Estimates for ideal, clean interfaces

Compound  Method  Work of interfacial separation [J/m²]
WSi$_{2}$ (101) [I4/mmm] on a Tc (10$\bar{1}$0) [P6$_{3}$/mmc] substrate  surrogate r²SCAN+rVV10  4.9